Rough figures, taken from calculations and perturbed at random

Calculations on Te on Si's site next to a vacancy of Si in diamond cubic Si [Fd-3m] with approximate DFT-HSE06 (remark: at or just beyond a band edge in HSE06) yield a transition level above valence band (+2/+1) of -0.51 eV.
Calculations on a defect pair of a Sc-on-Hf substitution and a Sc-on-Hf substitution (Sc(Hf)–Sc(Hf)) in HfO2 [Pca21, #29] with approximate DFT-HSE06 yield a transition level above valence band (0/-2) of 1.42 eV.
With approximate DFT-HSE06, we obtain for Ge on Al's site next to Zr on Al's site in wurtzite AlN [P63mc] a transition level above valence band (0/-1) of 4.75 eV.
With approximate DFT-HSE06, we obtain for a defect pair of a Mg-on-Si substitution and a P-on-Si substitution (Mg(Si)–P(Si)) in β-Si3N4 a transition level above valence band (0/-1) of 1.01 eV.
Calculations on a Zn-on-Al substitution (Zn(Al)) in alpha-Al2O3 with approximate DFT-HSE06 yield a transition level above valence band (0/-1) of 1.33 eV.